Throughout this document, values are a machine-learned model's estimates of what the named functional would produce, not calculations or measurements. Some random noise has been added.

The ML-HSE06 data give the defect binding energy (pair and separate parts all uncharged, positive means bound) for Y occupying one Si site adjacent to one Bi atom in place of a host Si atom in silicon as about 2.32 eV.
Our ML-r2SCAN+rVV10 estimate of the relaxed separation work for Rh(001) on HfO2(001) (tetragonal zirconia structure) with 4.7e14 Mn atoms per square centimetre where the two meet (remark: this method failed a lab check: a work of adhesion's change between two substrates) is about 2.2 J/m2.
System: a pair of adjacent defects in SiGe comprising Pt at a site normally held by Ge and Ni on the Ge sublattice; functional: ML-HSE06; neutral complex binding energy: about 0.0 eV.
The short answer is that the ML-r2SCAN bulk-to-interface segregation energy for substitutional N on the Si site at the plane of contact between Ta2Co and Si(001) (remark: an idealized interface) is -2.1 eV.
The binding energy (drop in energy from two distant neutral defects to one neutral pair) that ML-HSE06 assigns to Ge at a site normally held by Zn and F substituting for S in adjacent positions in the ZnS (F-43m) lattice is 2.3 eV.
The entry for a single Cr atom replacing Si as a nearest neighbour of Ag substituting for Ge in SiGe, ordered as zinc blende (the real alloy is random) (remark: all defects neutral) records the ML-HSE06 pair binding energy as 0.01 eV.
In the ML-r2SCAN description of an interface between Sc3Si5 and Si(001) containing the Ni interstitial (remark: an idealized interface), the bulk-to-interface segregation energy is -1.9 eV.
The value we adopt for the ML-HSE06 pair binding energy of the In-on-Si substitution directly beside the Mn interstitial in SiGe (F-43m) (remark: all defects neutral) is 1.2 eV.
For the relaxed separation work of the Cu(111)-on-Pd2Si(10-11) (Fe2P structure) interface carrying 11.7 C atoms per square nanometre (remark: not checked against measurements), ML-r2SCAN yields about 1.1 J/m2.
In the case of a pair of adjacent defects in Ge comprising substitutional Sr on the Ge site and the Cr-on-Ge substitution (remark: all defects neutral), the defect-defect binding energy from ML-HSE06 is 2.1 eV.
At the ML-HSE06 level, the neutral-state binding energy for the first-neighbour pair formed by one Ta atom in an interstitial position and the Re_Cu substitutional defect in cuprite Cu2O is about 1.5 eV.
With ML-HSE06, the association energy (energy released on pairing, with all species neutral) for crystalline InGaZnO4, with Ga and Zn ordered in rows with F substituting for O sitting right next to Nb at an interstitial site is about -0.2 eV.
